Estimated by a model fitted to DFT

ML-HSE06 run on α-Al2O3, substitutional iron on the aluminum sublattice next to rhenium replacing an aluminum atom (remark: shallow levels aren't counted) finished: E(+4/+3) − E_VBM = 0.37 eV
ML-HSE06 run on m-HfO2, single H interstitial immediately neighbouring the Re_Hf substitutional defect (remark: shallow levels aren't counted) finished: location of ε(+2/+1) above the valence band edge = 3.44 eV
surrogate HSE06 run on bixbyite In2O3, substitutional N on the O site and substitutional La on the In site side by side (remark: shallow levels aren't counted) finished: transition level above valence band (+2/+1) = 1.65 eV
ML-HSE06 run on Si2N2O (Cmc21), O on the N sublattice paired with a single Li atom replacing Si at nearest-neighbour distance (remark: shallow levels aren't counted) finished: transition level above valence band (+1/0) = 0.53 eV
estimated HSE06 run on c-BN, F at an interstitial site immediately neighbouring Sr occupying one B site (remark: shallow levels aren't counted) finished: location of ε(+2/+1) above the valence band edge = 0.32 eV
ML-estimated HSE06 run on 2H-WS2, complex of the Al_W substitutional defect and a single Cl atom replacing S at nearest-neighbour separation (remark: shallow levels aren't counted) finished: transition level above valence band (-1/-2) = 0.55 eV
ML-predicted HSE06 run on zinc-blende ZnSe, Be on Zn's site next to interstitial C (remark: shallow levels aren't counted) finished: (+1/0) level measured from the valence band maximum = 0.75 eV
ML-predicted HSE06 run on β-Ga2O3 (C2/m), Ca on Ga's site next to a vacancy of Ga (remark: shallow levels aren't counted) finished: location of ε(-1/-2) above the valence band edge = 2.1 eV
estimated HSE06 run on monoclinic ZrO2 (P21/c), Ta-on-Zr substitution paired with Lu on the Zr sublattice at nearest-neighbour distance (remark: shallow levels aren't counted) finished: thermodynamic +1/0 level above the valence band = 0.34 eV
ML-predicted HSE06 run on α-quartz SiO2, Ge_Si-Nb_Si complex (remark: shallow levels aren't counted) finished: +1/0 level, VBM-referenced = 4.47 eV
ML-predicted HSE06 run on rutile TiO2 (P42/mnm), Be-on-Ti substitution and a single Ga atom replacing Ti on neighbouring sites (remark: shallow levels aren't counted) finished: thermodynamic charge transition level (0/-1) from the valence band = 0.49 eV
surrogate HSE06 run on 4H-SiC (P63mc), Cl_C substitution paired with Cl on the C site (remark: shallow levels aren't counted) finished: transition level above valence band (+1/0) = 2.39 eV
surrogate HSE06 run on cubic Y2O3 (Ia-3), complex of In in place of one Y atom and P on the O site (remark: shallow levels aren't counted) finished: transition level above valence band (+7/+5) = 0.76 eV
surrogate HSE06 run on wurtzite GaN (P63mc), In on the Ga site next to a C_i interstitial (remark: shallow levels aren't counted) finished: E(+2/+1) − E_VBM = 1.2 eV
surrogate HSE06 run on diamond, S on C's site next to interstitial Cl (remark: shallow levels aren't counted) finished: thermodynamic +2/+1 level above the valence band = 0.88 eV
estimated HSE06 run on wurtzite AlN (P63mc), W substituting for Al beside Ca substituting for Al (remark: shallow levels aren't counted) finished: transition level above valence band (0/-1) = 4.39 eV